non-crystalline As–Sb–S (26 at.% As, 7 at.% Sb and 67 at.% S) | ML-r2SCAN+D3 (remark: a learned potential made the glass) | formation energy: -0.05 eV/atom
In0.1875Ga0.8125P0.625Sb0.375/Hg0.375Zn0.625S interface, strained to GaAs (110) | ML-HSE06 with spin–orbit coupling (remark: this method failed a lab check) | electron barrier from the first layer into the second: -0.70 eV
O3RbSb (Pcca, orthorhombic) | ML-r2SCAN | hole mass: 5.5 m_e
Cs2TeF4 (P4/mmm), (110) surface | ML-r2SCAN+rVV10 | surface energy: 0.19 J/m²
Al3Eu20Ga12Si4Ti (P4/mmm, tetragonal) | ML-r2SCAN | shear modulus: 29.8 GPa
crystalline Zr3MoN4 gate electrode on HfO2 | ML-r2SCAN (remark: a learned potential made the glass; this method failed a lab check) | effective work function: 3.48 eV
NiSb3Zr5 (P6_3/mcm, hexagonal), (0001)-oriented surface | ML-r2SCAN+rVV10 | work function: 3.37 eV
monolayer ZrSe2 on 1T-TaSe2 | ML-r2SCAN+rVV10 | unrelaxed work of separation: 0.27 J/m²
AsCuS (Pbcn, orthorhombic), (100)-oriented surface | an ML model of the study of adsorption in HSE06 (starting from r2SCAN's structures) | adsorption energy of O by HSE06: 1.93 eV
non-crystalline Al-Ca-Ba-O-N (cation ratio Al:Ca:Ba = 50:26:24, N/(N+O) = 0.5) | ML-r2SCAN+rVV10 (remark: a learned potential made the glass) | Young's modulus: 85 GPa
non-crystalline Al–Sb–Te–S (6 at.% Al, 8 at.% Sb, 54 at.% Te and 32 at.% S) | ML-r2SCAN+D3 (remark: a learned potential made the glass) | estimated gap without tail states: 1.03 eV
KTaMo2Se6 (P-62m) | ML-r2SCAN | electronic permittivity by r2SCAN: 9.6